Estimated by a model fitted to DFT

formula	symmetry	case	method	remark	result
β-N₄Si₃	-	Ti-for-Si substitution paired with a Sn-for-Si substitution	ML-predicted DFT-HSE06	-	binding energy (positive if they attract) (Sn_Si(-2) + Ti_Si(-1) → Sn_Si–Ti_Si(-3)) -0.58 eV
4H-CSi	P6₃mc, No. 186	Sc-for-Si substitution paired with an O-for-C substitution	ML-predicted DFT-HSE06	shallow levels aren't counted	transition level above valence band (0/-1) 2.76 eV
monoclinic O₂Zr	P2₁/c, No. 14	Li interstitial paired with a Ga-for-Zr substitution	ML-DFT-HSE06	-	binding energy (positive if they attract) (Ga_Zr(-1) + Li_i(+1) → Ga_Zr–Li_i(0)) 0.84 eV
wurtzite GaN	P6₃mc, No. 186	La-for-Ga substitution paired with a Fe-for-Ga substitution	surrogate DFT-HSE06	shallow levels aren't counted	transition level below conduction band (+1/0) 2.71 eV